ML estimates for possibly hypothetical materials:

We ran ML-r2SCAN+rVV10 on monolayer HfS2 on Ta2Se and found that its unrelaxed work of separation W_sep is 0.38 J m⁻². When the potassium thorium rhenium nitride K2ThRe2N6 (C2/m) is calculated with ML-TASK, the estimated VBM–CBM gap is 2.47 eV. When Ge16H14BrNO4 (P21) is calculated with ML-r2SCAN+rVV10, the electron effective mass is 1.18 m_0. When non-crystalline ZnO-SiO2-Ga2O3-ZrO2 (24.5 mol% SiO2, 4.1 mol% ZrO2 and 2 mol% Ga2O3, balance ZnO) is calculated with ML-r2SCAN+rVV10 (remark: a learned potential made the glass), the density (d) is 4.60 g/cm3.